Ba<sub>2</sub>MgBiAs in Cmc2<sub>1</sub>, orthorhombic was studied in ML-r2SCAN+rVV10 and r2SCAN, where its max. thickness-shear k² equals 6.3 %.
benitoite-type KCdP<sub>3</sub>O<sub>9</sub> was studied in ML-DFT (r2SCAN), where its maximum k_t² equals 0.27 %.